Neural-network predictions for materials that may not exist (not simulated directly).

We ran an ML model of a dielectric-dependent hybrid+SOC on the junction between β-Y0.75Ga1.25O3 and β-Ga2O3, (−201) orientation, at the in-plane lattice constant of β-Al0.5Ga1.5O3 (remark: this method failed a lab check) and found that its valence band offset ΔEv (positive if lower in β-Ga2O3) is 0.02 eV.

We ran ML-r2SCAN on SiO2/HfO2 (amorphous, oxide dipole layer with Ag/Te = 50/50) (remark: a learned potential made the glass; this method failed a lab check; the HfO2 is largely crystalline) and found that its Vth change is -0.912 V.

We ran ML-r2SCAN on ordered Mg2.5Zn0.5N2 [Pmmn] and found that its static εr is 14.0.

When CaSO4·2H2O gypsum is calculated with ML-r²SCAN+rVV10, the effective mass of electrons is 0.53 mₑ.

When Ti3AlZnMo [R-3m] is calculated with ML-HSE06, the predicted bandgap energy is 0.00 eV.

We ran ML-r²SCAN+rVV10 on Hf5Te4(100) (I4/m) on top of Pd(111) (Fm-3m), lattice match 2 (remark: this method failed a lab check) and found that its work of separation is 2.44 J m⁻².

We ran ML-r²SCAN with HSE06 band edges on substitutional Ga on the Si site in ordered Ba0.5Sr0.5Si2O2N2 [P1] (optimal growth conditions for forming the defect) (remark: further charges may be stable) and found that its formation energy for EF in the middle of the band gap is 1.06 eV.

When substitutional Sn on the Sb site in Sb2(SO4)3 [P21/c] is calculated with ML-r²SCAN with HSE06 band edges (remark: further charges may be stable), the (0/−1) thermodynamic transition level above the valence band edge is 1.92 eV.